Within ML-r²SCAN, amorphous Lu54Ti21Si20Pt5 oxide (remark: a learned potential made the glass) is found to have a low-frequency dielectric constant of 14.4. Within ML-r²SCAN, Ni8RuGe8 (Fm-3m) is found to have a shear modulus of 54 GPa. Within ML-DD-RSH-CAM, a silver-on-cadmium antisite in Ag2CdSiS4 (I-42m) (remark: further charges may be stable) is found to have an E(0/−) - E_VBM of 0.52 eV. Within ML-r²SCAN, a Hf6IrBi2(10-10) slab (P-62m) is found to have a work function of 3.94 eV.